Provenance: each value below was estimated by a machine-learned model emulating the named method, and none was calculated or measured. Some random noise has been added.

ML-HSE06 predicts the association energy for neutral defects (isolated defects minus complex) for the Ag_{Si}–Hf_{Si} complex in Si to be 1.4 eV.
Note on a single O interstitial added to a dopant-vacancy complex of composition N4V in diamond-cubic germanium (Fd-3m) (remark: all defects neutral): interstitial-to-cluster binding energy with ML-HSE06 is about 1.6 eV.
The E$_{bind}$ for neutral pair from neutral constituents (energy cost of separating the pair) for Bi on Si's site next to Ni on Si's site in diamond cubic Si (Fd-3m), according to ML-HSE06, is 1.69 eV.
In the case of a defect pair of chlorine at a substitutional site and phosphorus at a substitutional site in Ge (germanium), the binding energy (positive if they attract) (between neutral defects) from ML-HSE06 is 1.1 eV.
The ML-HSE06 value of the binding energy (isolated defects minus complex) for neutral pair from neutral constituents for In incorporated on the Si sublattice adjacent to Zr incorporated on the Ge sublattice in zinc-blende Si0.5Ge0.5 (F-43m, an ordered alloy) is about 0.2 eV.
For the binding energy (positive if they attract) (between neutral defects) for Au on Ge's site next to interstitial Ag in zinc-blende SiGe (F-43m, an ordered alloy), the ML-HSE06 value is 1.0 eV.
Based on ML-HSE06, the binding energy of the complex (positive if bound) for neutral defects for the complex formed by a Zn dopant on a Ge site and a Ge vacancy defect in zinc blende Si$_{0.5}$Ge$_{0.5}$ (modeled as an ordered alloy) is estimated at 1.5 eV.
If ML-HSE06 is used for diamond-cubic Ge (Fd-3m) containing Ta at an interstitial site attached to the Sn3V complex (remark: all defects neutral), the resulting binding energy of the added interstitial is 2.3 eV.
Estimated interstitial detachment energy (cost of moving the added interstitial far from the cluster, all species neutral) for the defect in germanium made by adding one Cu atom in an interstitial position to a vacancy with four Al on neighbouring lattice sites (ML-HSE06): 2.2 eV.
For reference, the ML-HSE06 pairing energy (neutral defects, positive means attraction) for Ru in an interstitial position paired with a Sn substitutional in germanium is 0.68 eV.
If ML-HSE06 is used for a vacancy decorated with one S and three Ga on adjacent substitutional sites in Si (silicon) (remark: all defects neutral), the resulting total cluster binding energy is 5.9 eV.
System: a cluster of four Al substituted next to a vacancy in Si after capturing the Zn interstitial; functional: ML-HSE06; trapping energy (energy released when the neutral cluster binds one more neutral interstitial): 2.0 eV.
Here the association energy (positive means attraction) for neutral defects for a pair made of an interstitial Sc atom and F incorporated on the Si sublattice in zinc-blende Si₀.₅Ge₀.₅ (alloy with ordered site occupancy) is given by ML-HSE06 as 2.9 eV.
For the incremental binding energy (separate cluster and interstitial minus the combined complex, all neutral) of a complex of one vacancy and two B on adjoining lattice sites in diamond-cubic Ge after capturing a single Ag interstitial, ML-HSE06 yields 4.2 eV.
